Task: estimate the ML-DFT-r2SCAN result for Al3Au6Sr2 (space group R-3c).
Answer: crystal binding energy relative to isolated atoms 3.9 eV per atom

Q: What does ML-r2SCAN with HSE06 band edges give for a H interstitial (H_i) in BeZn4S5 (space group I-4m2) (growth conditions giving the lowest defect formation energy) (remark: further charges may be stable)?
A: The E_f(q = -1, E_F = E_VBM) is 4.4 eV.